Ga₂LiSbTe₂ (space group I4̄m2, #119), vanadium substituting for Li by ML-r2SCAN+rVV10 with HSE06 band edges (remark: further charges may be stable) => (0/1−) CTL above the VBM 1.38 eV
zircon-type gadolinium vanadate by ML-r2SCAN+U (remark: without LO-TO splitting) => top zone-centre optical mode 906 cm^-1
LaYO3/Ba0.5Sr0.5ZrO3 on LaInO3(001) by an ML model of a dielectric-dependent hybrid+SOC (remark: this method failed a lab check) => valence-band offset (LaYO₃ minus Ba₀.₅Sr₀.₅ZrO₃) 0.35 eV
BaF₂₅K₂Tl₈ (space group I4̄3m, #217) by ML-HSE06 hybrid DFT => estimated bandgap energy 0.00 eV
LiLu₂Na₂S₆Yb (space group R3̄m, #166) by ML-r2SCAN meta-GGA => bulk modulus K 49.2 GPa
F₄MnZn (space group Pnc2, #30) by ML-r2SCAN+U => formation enthalpy -2.79 eV atom⁻¹
gold(III) phosphate (AuPO₄) (space group P1̄, #2), Ac substituting for Au by ML-DD-RSH-CAM (remark: further charges may be stable) => (1+/0) CTL above the VBM 1.44 eV
a-Si₇Sb₁₃S₈₀ by an ML model of a learned potential => volumetric mass density 2.58 g/cm^3
Ba₅CuP₅ (space group C2/m, #12), (1 1 1̄) face by ML-r2SCAN+rVV10 => specific surface energy 0.65 J m-2
NaP₂ (space group P2₁/c, #14), (1 0 2̄) face by ML-r2SCAN meta-GGA => ionization potential (IP) 3.53 eV
K in Ni at 700 K by ML-r2SCAN meta-GGA => Gibbs energy of GB segregation -1.99 eV
KTaO3/BiGaO3 on Ba0.5Pb0.5TiO3(001) by an ML model of a dielectric-dependent hybrid+SOC (remark: this method failed a lab check) => conduction-band offset (BiGaO₃ minus KTaO₃) 0.34 eV
TaPd₃/AlGaSb₂(001) by ML-r2SCAN meta-GGA => interfacial energy 0.13 J m-2
Au₈Ir₃RuTaV₃ (space group P6̄, #174) by ML-r2SCAN meta-GGA => ħω_p 2.77 eV
ZrOs on AlGaAs2(110) by ML-r2SCAN meta-GGA => interfacial energy 0.70 J m-2
B₄Ni₄Zn (space group Immm, #71), neutral Ni vacancy, nickel-rich environment by ML-r2SCAN meta-GGA => E_f 1.49 eV
a-Ga₁₄Te₂₂Se₆₄ by ML-r2SCAN+D3 (remark: a learned potential made the glass) => ΔEf -0.15 eV atom⁻¹
KGdSnO4 (space group P-421m), (001) surface by ML-r2SCAN meta-GGA => ionization potential (IP) 3.79 eV
a-Co₄₀Fe₁₃Si₁₃B₃₄ by ML-r2SCAN meta-GGA (remark: a learned potential made the glass) => volumetric mass density 7.01 g/cm^3
SiS₂(010)/ZnCr₂O₄(110), lattice match 2 by ML-r2SCAN+rVV10 with HSE06 band edges => valence-band offset (SiS₂ minus ZnCr₂O₄) -0.19 eV
amorphous 68.5WO₃·22.8HfO₂·8.7Ta₂O₅ by ML-r2SCAN with HSE06's shift (remark: a learned potential made the glass; this method failed a lab check) => estimated Tauc band gap 4.14 eV
Hf16FeSi31 (space group C2) by ML-r2SCAN meta-GGA => bulk modulus K 141 GPa
BaO₁₄S₂Te₂Tm₂ (space group P1̄, #2) by ML-r2SCAN meta-GGA => shear modulus G 28.7 GPa
calcium silicon nitride (CaSiN₂) (space group I4̄2d, #122), migration of the Si vacancy, ion charge: 3, path: the easiest by ML-r2SCAN on a learned potential's paths => migration energy barrier 2.40 eV